Estimates, from a fitted model

# ML-estimated forbidden gap [electron volts]; ML-estimated dielectric constant; ML-estimated formation enthalpy [eV atom⁻¹]; ML-estimated shear modulus [gigapascals]
NaNb1.95V0.05PS10: 1.66, 9, -0.76, 12
In₃NiSiS₇: 1.88, 13, -0.75, 24
SnPbSe₂: 0.23, 180, -0.46, 25
CuH₅Hg₂O₄Br (P2₁/c): 2.47, 9, -0.79, 14
BaLi2SiSe4: 3.21, 10, -1.4, 19
Eu(AlSe2)2: 2.78, 9, -1.5, 21
Rb₃MoClO₄: 4.60, 6.0, -2.2, 11
Ba₂Ag₄Ge₃Te₂S₈: 1.89, 12, -0.78, 16
TaSn2N3: 1.21, 52, -0.46, 51
BaBe₁.₉Ni₀.₁Si₂O₇: 5.32, 7.7, -3.2, 62
Pt₀.₉₆P₀.₀₄O: 1.02, 14, -0.49, 48
Nb₂Ag₄S₁₁: 1.95, 8, -0.50, 12
Sr3Cr0.9La0.1N3H0.22 (P63/m): 0.93, 16, -1.0, 33
Cs₀.₁₂K₁.₈₈SnI₆: 1.46, 9, -1.0, 4.7
BaPr₂MnSTe₄: 1.08, 21, -1.6, 23
NbSeSn₂H₆F₅: 2.70, 12, -1.3, 11